orthorhombic Cd2O5Sr2 in Pbam; ML-DFT-r2SCAN (remark: without LO-TO splitting); top zone-centre optical mode: 642 1/cm
orthorhombic As3Ge3K in Pbam; ML-DFT-r2SCAN (remark: without LO-TO splitting); top zone-centre optical mode: 284 1/cm
SrLaBi2S6 in P21/c; ML-r2SCAN+rVV10 (remark: without LO-TO splitting); top zone-centre optical mode: 337 1/cm
orthorhombic strontium zinc oxysulfide in Pnma; ML-DFT-r2SCAN (remark: without LO-TO splitting); top zone-centre optical mode: 626 1/cm
rhombohedral scandium iodate in R-3; ML-r2SCAN+rVV10 (remark: without LO-TO splitting); top zone-centre optical mode: 856 1/cm
Bi4GeSe3 in Pbam; ML-DFT-r2SCAN (remark: without LO-TO splitting); top zone-centre optical mode: 181 1/cm
Rb5FeCu6O15 in C2/m; ML-r2SCAN+U (remark: without LO-TO splitting); top zone-centre optical mode: 779 1/cm
Sr4Pt3AuO12 in R-3m; ML-DFT-r2SCAN (remark: without LO-TO splitting); top zone-centre optical mode: 669 1/cm
rhombohedral C3Sc2V5 in R-3m; ML-DFT-r2SCAN (remark: without LO-TO splitting); top zone-centre optical mode: 702 1/cm
trigonal As2BaCd2 in P-3m1; ML-DFT-r2SCAN (remark: without LO-TO splitting); top zone-centre optical mode: 163 1/cm
monoclinic Ca2O8Se3 in C2/c; ML-DFT-r2SCAN (remark: without LO-TO splitting); top zone-centre optical mode: 868 1/cm
rhombohedral MgN3ScZr in R3m; ML-DFT-HSE06 (remark: without LO-TO splitting); top zone-centre optical mode: 680 1/cm